A fitted model's guesses for known or invented materials:

Co₂Ni₄Zn in C2/m, (311̄)-oriented surface
functional: ML-RPBE
ΔE_COOH* (RPBE): -0.66 eV

SnO₂(110)–Os(0001) interface
functional: ML-r2SCAN+rVV10 with HSE06 band edges
electron injection barrier: 0.09 eV